| Compound | Space group | Functional | Remark | Band gap Eg neglecting spin-orbit coupling (r2SCAN) [eV] |
|---|---|---|---|---|
| KCrP₂Se₃S₄ | C2 | ML-DFT-r2SCAN | - | 1.9 |
| RaMnH₉ | P6₃/mmc | ML-DFT-r2SCAN | - | 3.5 |
| BaLa₂F₈ | Cm | ML-DFT-r2SCAN | - | 7.1 |
| Rb₂TlInBr₄ | P2/m | ML-DFT-r2SCAN | - | 3.1 |
| K₄ScVP₄S₁₅ | P1̄ | ML-DFT-r2SCAN | - | 1.0 |
| Y2C3Se | C2/m | ML-DFT-r2SCAN | - | 0.7 |
| Tb7Cu3Te12 | P31m | ML-DFT-r2SCAN | 4f levels left out | 0.6 |
| Sr₅Ta₄O₁₅ | P3̄c1 | ML-DFT-r2SCAN | - | 3.9 |
| Ag₄OI₂ | R3 | ML-DFT-r2SCAN | - | 0.8 |
| BaSr5Te6 | C2/m | ML-DFT-r2SCAN | - | 2.1 |
| Rb₂MgBr₄ | I4/mmm | ML-DFT-r2SCAN | - | 4.6 |
| K3Na2GaBr6 | C2/m | ML-DFT-r2SCAN | - | 3.9 |